These notes report only estimates from a machine-learned model of what the named methods would give, not calculations or measurements. Some random noise has been added.

In ML-HSE06, the binding energy of the complex for neutral pair from neutral constituents (isolated defects minus complex) associated with Ti_Cu–Nbᵢ in cuprite (Cu₂O) is 1.2 eV.
The binding energy (positive if they attract) (between neutral defects) obtained with ML-HSE06 for the Cr_Si–P_O complex in alpha-quartz silicon(IV) oxide (P3221) is 2.98 eV.
For the Naᵢ–Ba_Zr center in zircon-type ZrSiO₄, the binding energy (positive if they attract) (between neutral defects) expected from ML-HSE06 is 6.4 eV.
Property: binding energy (positive if they attract) (between neutral defects); system: the Cu_Ga–Mo_Ga center in zinc blende GaSb (No. 216); ML-HSE06 value: 0.4 eV.
For reference, the ML-HSE06 binding energy (positive if they attract) (between neutral defects) for the complex formed by a Zr-for-Si substitution and a Se-for-C substitution in 3C-silicon carbide (F-43m, No. 216) is 0.3 eV.
Note on the complex formed by an interstitial W atom and a Mg dopant on a Be site in wurtzite beryllium oxide (#186): binding energy (positive if they attract) (between neutral defects) with ML-HSE06 is 0.84 eV.
System: the (Va_Mg + Ti_Mg) complex in rock salt magnesium oxide; functional: ML-HSE06; pairing energy (positive means attraction) for neutral defects: 5.39 eV.
The entry for the Fe(i)-v(O) complex in zircon-type hafnium silicate records the ML-HSE06 pairing energy (energy cost of separating the pair) for neutral defects as about 2.7 eV.
The pairing energy (isolated defects minus complex) for neutral defects for the Hf-Te pair (Hfᵢ–Te_N) in aluminum nitride, according to ML-HSE06, is -0.80 eV.
Turning to the Te vacancy in the first coordination shell of a single N adatom in monolayer MoTe2, the ML-HSE06 binding energy (separated minus paired, all defects neutral) amounts to about 3.12 eV.
According to ML-HSE06, the pair binding energy (energy released on pairing) for neutral defects for the vacancy–Sc complex (V_Si–Sc_Zr) in tetragonal zirconium silicate (#141) equals -0.08 eV.
